Estimated by a model fitted to DFT

According to ML-predicted r2SCAN+rVV10, TmMg(100) covered by Ti$_{6}$Ge$_{5}$(010) has a work of separation of 2.8 J/m².
At the ML-predicted r2SCAN+rVV10 level, TiO$_{2}$(100) [P4$_{2}$/mnm] covered by RbTbS$_{2}$(10-14) shows a work of separation of 0.7 J/m².
At the ML-predicted r2SCAN+rVV10 level, TiGe$_{2}$(111) covered by Co$_{2}$MnSi(211) shows a work of separation of 3.1 J/m².
At the ML-predicted r2SCAN+rVV10 level, P63/mmc Hf(0001) on P4/nmm LaOF(100) (remark: this method failed a lab check: work of separation) shows a work of separation of 1.4 J/m².
According to ML-predicted r2SCAN+rVV10, tetragonal PbTiO$_{3}$(100) covered by Pd$_{2}$B(110) (remark: this method failed a lab check: work of separation) has a work of separation of 1.2 J/m².
According to ML-predicted r2SCAN+rVV10, KNdS$_{2}$(0001) covered by BaMg$_{2}$P$_{2}$(0001) has a work of separation of 0.4 J/m².
At the ML-predicted r2SCAN+rVV10 level, WS$_{2}$(0001) covered by Fe$_{4}$N(100) (remark: this method failed a lab check: work of separation) shows a work of separation of 1.4 J/m².
According to ML-predicted r2SCAN+rVV10, Li$_{2}$O(110) with a Mo(110) overlayer (remark: this method failed a lab check: a work of adhesion's change between two substrates) has a work of separation of 1.6 J/m².